Li<sub>5</sub>Zn<sub>2</sub>Cr<sub>9</sub>Pt<sub>16</sub> (12-32) surface (space group #164) by ML-r2SCAN meta-GGA -> E<sub>surf</sub> 1.83 J/m2
Ca<sub>4</sub>SnN<sub>4</sub> (2-21) surface (space group #2) by ML-r2SCAN meta-GGA -> E<sub>surf</sub> 1.06 J/m2
Hf26C35 (space group C2/m), (40-1) surface by ML-r2SCAN meta-GGA -> E<sub>surf</sub> 1.86 J/m2
ordered Mg<sub>0.5</sub>Zn<sub>0.5</sub>S (101) surface (space group #122) by ML-r2SCAN meta-GGA -> E<sub>surf</sub> 0.74 J/m2
La<sub>2</sub>Zr<sub>2</sub>Zn<sub>13</sub>Ga<sub>3</sub>Au<sub>6</sub> (101) surface (space group #11) by ML-r2SCAN meta-GGA -> E<sub>surf</sub> 1.15 J/m2
TlLa<sub>2</sub>IO<sub>8</sub> (10-1) surface (space group #12) by ML-r2SCAN meta-GGA -> E<sub>surf</sub> 0.74 J/m2
Nb<sub>9</sub>Fe<sub>4</sub>Ga<sub>11</sub> (210) surface (space group #65) by ML-r2SCAN meta-GGA -> E<sub>surf</sub> 1.88 J/m2
Ta<sub>3</sub>ZnGeW<sub>3</sub> (10-10) surface (space group #189) by ML-r2SCAN meta-GGA -> E<sub>surf</sub> 2.52 J/m2
LaTiN<sub>2</sub> (11-20) surface (space group #166) by ML-r2SCAN meta-GGA -> E<sub>surf</sub> 0.84 J/m2
AcPt<sub>2</sub>In<sub>2</sub> (101) surface (space group #139) by ML-r²SCAN+rVV10 -> E<sub>surf</sub> 1.23 J/m2
HfBi (001) surface (space group #59) by ML-r2SCAN meta-GGA -> E<sub>surf</sub> 0.11 J/m2
FePt7BeSi3 (space group R3m), (01-12) surface by ML-r2SCAN meta-GGA -> E<sub>surf</sub> 1.65 J/m2